Output of a DFT surrogate for possibly hypothetical materials (not first-principles results):

When AlZn2Pt8(010) in C2/m is calculated with ML-RPBE, the E_ads(H) from RPBE is -0.4 eV.
When amorphous Si26Sb8Se66 is calculated with ML-HSE06 (remark: a learned potential made the glass), the estimated band gap excluding tail states is 2.7 eV.
When CoSb on amorphous SiO2 is calculated with ML-r2SCAN (remark: a learned potential made the glass), the W_sep (unrelaxed) is 0.0 J/m2.
We ran ML-r2SCAN on Cu6InTe4 in I4/mmm and found that its unscreened plasma frequency is 3.1 eV.
We ran ML-r2SCAN+rVV10 on 91Al2O3·9Nb2O5 glass (remark: a learned potential made the glass) and found that its ΔEf is -3.2 eV per atom.
When CrNaCs2O4 in P21 is calculated with ML-HSE06, the enthalpy of formation is -1.8 eV per atom.
When Ca3Au on β-Ga2O3(100) is calculated with ML-r2SCAN with HSE06 band edges (remark: this method failed a lab check), the electron injection barrier is 0.0 eV.
When a Hf(0001) [P63/mmc] contact on BaTiO3(100) [Amm2] is calculated with ML-r2SCAN+rVV10 with HSE06 band edges (remark: this method failed a lab check), the electron injection barrier is 0.2 eV.